formula  symmetry  method  VBM depth below vacuum [eV]
SnSb4Nb4O21(1 0 1) surface  P2/c, no. 13  ML-DFT-r2SCAN  6.57